- Ni<sub>7</sub>In<sub>2</sub>GaN<sub>2</sub> (120) surface (space group Amm2, No. 38): ML-RPBE E<sub>ad</sub> of O using RPBE 0.53 eV
- IrGa<sub>2</sub>Al<sub>6</sub> (0001) surface (space group P-62m, No. 189): an ML model of the study of adsorption in HSE06 (starting from r2SCAN's structures) OH adsorption energy (HSE06) -1.53 eV
- Ta13S27 (space group R3), (01-18) surface: ML-r2SCAN S adsorption energy (r2SCAN) -0.82 eV
- Fe3ZnGe2 (space group P6/mmm), (0001) surface: ML-RPBE E<sub>ad</sub> of H using RPBE -0.66 eV
- GaGeCO<sub>6</sub> (100) surface (space group P2<sub>1</sub>/c, No. 14): an ML model of the study of adsorption in HSE06 (starting from r2SCAN's structures) OH adsorption energy (HSE06) 2.07 eV
- Al3Au2Ge2 (space group R-3m), (0001) surface: ML-RPBE RPBE adsorption energy of NH<sub>2</sub> -0.13 eV
- ZrPd4In (space group F-43m), (111) surface: ML-RPBE E<sub>ad</sub> of N using RPBE 0.28 eV
- Pb<sub>2</sub>ScOsO<sub>6</sub> (100) surface (space group Ima2, No. 46): ML-r2SCAN O adsorption energy (r2SCAN) 0.64 eV
- CVO<sub>3</sub> (01-12) surface (space group R-3, No. 148): an ML model of the study of adsorption in HSE06+D4 (starting from r2SCAN's structures) adsorption energy E<sub>ads</sub> of CO calculated using HSE06 with the D4 dispersion correction -0.77 eV
- Tb2CuB8O16 (space group P21/c), (100) surface: an ML model of the study of adsorption in HSE06+D4 (starting from r2SCAN's structures) adsorption energy E<sub>ads</sub> of NH<sub>3</sub> calculated using HSE06 with the D4 dispersion correction -1.52 eV
- Bi2MoTe2 (space group R-3m), (10-17) surface: ML-RPBE E<sub>ad</sub> of S using RPBE -0.03 eV
- Sc<sub>5</sub>Sb<sub>4</sub>Te (121) surface (space group I4/m, No. 87): ML-RPBE RPBE adsorption energy of CH<sub>3</sub> 1.03 eV
- Pd (111) surface: an ML model of the study of adsorption in HSE06+D4 (starting from r2SCAN's structures) adsorption energy E<sub>ads</sub> of CO calculated using HSE06 with the D4 dispersion correction -2.20 eV
- Y<sub>2</sub>Ni<sub>2</sub>Sn (01-12) surface (space group R-3m, No. 166): ML-RPBE E<sub>ad</sub> of H using RPBE -0.74 eV
- Sr<sub>8</sub>Ca<sub>16</sub>CrW<sub>7</sub>O<sub>48</sub> (0001) surface (space group P-6m2, No. 187): an ML model of the study of adsorption in HSE06 (starting from r2SCAN's structures) OH adsorption energy (HSE06) 1.20 eV
- Ba2Mg2Al15 (space group R-3m), (11-20) surface: an ML model of the study of adsorption in HSE06 (starting from r2SCAN+rVV10's structures) E<sub>ads</sub>(C) from HSE06 2.81 eV